Predictions of a model fitted to DFT (not simulated directly):

[ML-r2SCAN, quasi-harmonic to first order] C16H18ClNO2S (P-1, no. 2): r2SCAN-calculated average linear thermal expansivity at room temperature = 24 10⁻⁶/K
[ML-r2SCAN, quasi-harmonic to first order] CaV2Al4 (I4/mmm): r2SCAN-calculated average linear thermal expansivity at room temperature = 12 10⁻⁶/K